Estimated by a model fitted to DFT

| crystal | system | functional | remark | result |
|---|---|---|---|---|
| 4H-SiC | diffusion of the Co_{C}-V_{C} complex, neutral | ML-r²SCAN | - | migration barrier 4.01 eV |
| baddeleyite-type HfO2 | Na–F complex (Na_{Hf}–F_{i}) | ML-HSE06 | shallow levels aren't counted | (2−/4−) defect level above the top of the valence band 2.45 eV |